Approximate values from a learned model for possibly hypothetical materials (not simulated directly):

We ran ML-DFT-r2SCAN on Au₂PtSrS₆ [No. 216] and found that its m_h* (DOS) is 7.0 m_0.

When GaAl₆Sb₂ [No. 189] is calculated with ML-DFT-r2SCAN, the elastic stiffness constant C13 is 52 GPa.

When Ac6La4Ga5As9Pd4Rh12 [P3] is calculated with ML-DFT-r2SCAN, the atomization energy per atom is 5.07 eV atom⁻¹.

When Mn4ZnGaGe [P4/nmm] is calculated with ML-DFT-r2SCAN, the E(lowest non-FM order) − E(FM) is -59 meV per magnetic atom.